ML estimates for possibly hypothetical materials (not simulated directly).

With ML-r2SCAN+U, we obtain for a neutral V vacancy in Sr3VO5 (P4212) (V-rich) an E<sub>f</sub> of 5.7 eV.
With ML-r2SCAN+rVV10, we obtain for a P4<sub>2</sub>/mnm TaO<sub>2</sub>(100)/Fm-3m BaS(100) stack (remark: this method failed a lab check) a work of separation per unit area of 0.7 J/m^2.